Estimates, from a fitted model

# ML-estimated E_g [eV]; ML-estimated static dielectric constant; ML-estimated bulk modulus [GPa]; ML-estimated rigidity modulus [GPa]
Ca0.75Sr0.25O2 is 4.71 11 93 45.2
CsTm2Ag3Se5 is 1.78 14 45.2 22.0
CrPSe6 is 1.17 9 18.9 11.4
La5O10Te2Br3 is 3.93 14 62 28.7
BaCu2Ge0.54Sn0.46Se4 is 1.65 12 46.0 21.7
Sc4Cd3Nd2S12 (C2/m) is 2.19 17 77 28.3
CoH2C6O4S is 3.10 4.0 17.9 9.3
AgAs2 is 0.76 18 65 23.5
BiSI0.88Cl0.12 is 1.58 46 24.3 12.6
Rb2SiTe4Cd is 1.87 9 17.3 9.4
Cu7Sr2O24Cl6 is 2.91 6.9 42.0 20.2
Ta2K3ISe11 is 1.58 11 17.5 9.0
InAs0.13Sb0.87 is 0.13 17 49.0 22.8
Rb2RhF6 is 2.12 5.9 20.6 10.5
Pb0.98Ba0.02PtO3 is 1.55 22 107 40.7
K0.9Cs0.1AsS2 is 2.30 11 15.0 8.1
Gd0.75Y0.25O1.4H0.2 is 4.77 20 131 64
BiOBr0.23I0.77 is 1.74 39 39.3 20.3
YSbSeSO is 0.97 45 55 27.5
Pb0.4Ca0.09Cd0.21Sr0.3MoO4 is 3.25 16 70 28.4
RbVMo0.02S0.98O6 is 2.34 10 34.9 20.9
CrCl0.75Br1.25 is 2.80 6.2 19.9 9.9
GdLaS3 is 2.14 21 78 35.5
MnFeGeSe4 is 1.40 13 42.6 19.8